{"formula": "CdBaTe2", "sg": "P3m1, No. 156", "xc": "ML-r²SCAN+rVV10 and r²SCAN", "elastic stiffness C11 [GPa]": 49}
{"formula": "PtIrNi2Si2", "sg": "P4mm, No. 99", "xc": "ML-r2SCAN", "elastic stiffness C11 [GPa]": 334}
{"formula": "Hg2Sr3", "sg": "P4/mbm, No. 127", "xc": "ML-r2SCAN", "elastic stiffness C11 [GPa]": 36}
{"formula": "Ba5MnN5", "sg": "C2/m", "xc": "ML-r2SCAN", "elastic stiffness C11 [GPa]": 65}
{"formula": "ordered Al0.5Ga0.5SbAu2", "sg": "P-3m1, No. 164", "xc": "ML-r2SCAN", "elastic stiffness C11 [GPa]": 127}
{"formula": "Al7Pd3Y", "sg": "R-3c, No. 167", "xc": "ML-r2SCAN", "elastic stiffness C11 [GPa]": 211}
{"formula": "Sr6Re2Ge3BPt3", "sg": "P2/m, No. 10", "xc": "ML-r2SCAN", "elastic stiffness C11 [GPa]": 98}
{"formula": "ordered Sr0.5Ca0.5Mg0.5Cd0.5F4", "sg": "R3, No. 146", "xc": "ML-r2SCAN", "elastic stiffness C11 [GPa]": 128}
{"formula": "TaRb3O2F4", "sg": "C2/c, No. 15", "xc": "ML-r²SCAN+rVV10", "elastic stiffness C11 [GPa]": 58}
{"formula": "MoCaSi3", "sg": "Cmcm, No. 63", "xc": "ML-r2SCAN", "elastic stiffness C11 [GPa]": 197}
{"formula": "Hf4Sc2GaTe6N", "sg": "R-3m", "xc": "ML-r2SCAN", "elastic stiffness C11 [GPa]": 116}
{"formula": "ScAgCo4", "sg": "P6/mmm", "xc": "ML-r2SCAN", "elastic stiffness C11 [GPa]": 237}